Machine-learning estimates, not calculations

P63/mmc Mo2GaC(0001) on P-4m2 InGaSb2(100) [zincblende (110)] was studied in surrogate r²SCAN+rVV10 (remark: this method failed a lab check: work of separation), where its work of separation per unit area equals 2.75 J/m2.
Within surrogate r²SCAN+rVV10, a rhombohedral Sb (0001)/body-centered cubic Ra (110) stack is found to have a work of separation per unit area of 0.8 J/m2.
Within surrogate r²SCAN+rVV10, a cubic ZrN (100)/CsCl-type TbMg (110) stack is found to have a work of separation per unit area of 1.91 J/m2.
Within surrogate r²SCAN+rVV10, a CsCl-type TiRe (111)/body-centered cubic W (111) stack is found to have a work of separation per unit area of 8.57 J/m2.